Estimates, from a fitted model

For each compound: ML-estimated bulk modulus [GPa]; ML-estimated formation enthalpy [eV/atom]; ML-estimated Young's modulus [gigapascals]; ML-estimated Debye temperature [K]
GePdS4 = 26.3 -0.36 43.2 230
CeN<sub>2</sub> = 175 -1.3 216 450
Y<sub>1.6</sub>Sc<sub>0.4</sub>O<sub>3</sub> = 155 -4.0 186 520
VAs3 = 101 -0.30 169 380
In<sub>0.97</sub>Hg<sub>0.03</sub> = 41.3 -0.03 19.8 120
SrB<sub>12</sub> = 189 -0.27 403 1100
Sb<sub>4</sub>H<sub>4</sub>BrNO<sub>6</sub> = 29.1 -1.0 37.4 220
GaCoO<sub>3</sub> = 221 -1.8 268 570
Sr<sub>2</sub>TbVHg<sub>2</sub>O<sub>8</sub> = 94 -2.5 94 290
Y3Ni2Ge3 = 102 -0.9 144 360
Zn<sub>0.15</sub>Sr<sub>0.85</sub>F<sub>2</sub> (space group Fm-3m) = 72 -4.0 83 370
MnNi<sub>2</sub>B<sub>2</sub>C (space group I4/mmm) = 203 -0.21 235 540
Ca<sub>0.99</sub>Ce<sub>0.01</sub>C<sub>6</sub> (space group R-3m) = 120 -0.07 245 590
SrFeH4O2F5 = 45.5 -2.3 54 370
Cr<sub>2</sub>SnN = 134 -0.33 154 370
Fe<sub>2</sub>W<sub>3</sub>O<sub>12</sub> = 63 -2.0 82 320